Estimates for ideal, clean interfaces

I41/amd Sn(110) on P4/mmm TaRu(110) by estimated r²SCAN+rVV10 => work of separation 2.87 J/m²
Pm$\bar{3}$n Nb$_{3}$Ge(100)/I4/mcm Nb$_{5}$Si$_{3}$(100) interface by estimated r²SCAN+rVV10 => work of separation 4.6 J/m²
Pm$\bar{3}$m Sr$_{3}$SnO(110)/P6$_{3}$/m Ti$_{3}$Se$_{4}$(10$\bar{1}$0) interface by estimated r²SCAN+rVV10 => work of separation 1 J/m²
Fm$\bar{3}$m NaCl(110)/I4$_{1}$/a BaWO$_{4}$(001) interface by estimated r²SCAN+rVV10 => work of separation 0.54 J/m²
R$\bar{3}$m PtCoO$_{2}$(0001)/Imm2 Cu$_{2}$GeTe$_{3}$(101) interface by estimated r²SCAN+rVV10 => work of separation 3.16 J/m²
Pm-3m TbMg(100) on P4/nmm WO3(001) by estimated r²SCAN+rVV10 (remark: this method failed a lab check: work of separation) => work of separation 4.43 J/m²
Pbcn Mo2C(101) on I41/amd ThSiO4(100) by estimated r²SCAN+rVV10 (remark: this method failed a lab check: work of separation) => work of separation 1.72 J/m²
P6/mmm LaZn5(11-21) on Pm-3m ZrRh3(111) by estimated r²SCAN+rVV10 => work of separation 3.52 J/m²
P6$_{3}$/mmc Ti(0001)/P4/mmm CoPt(001) interface by estimated r²SCAN+rVV10 => work of separation 6 J/m²
P4/mmm TiAl(001) on R-3m RbTmS2(10-11) by estimated r²SCAN+rVV10 (remark: this method failed a lab check: work of separation) => work of separation 1.69 J/m²
Al3Sc(111) on NaTaO3(010) (orthorhombic perovskite structure) by estimated r²SCAN+rVV10 (remark: this method failed a lab check: a work of adhesion's change between two substrates) => work of separation 0.84 J/m²
Cmmm Ta$_{5}$B$_{6}$(010)/Fm$\bar{3}$m Ag(110) interface by estimated r²SCAN+rVV10 => work of separation 2.3 J/m²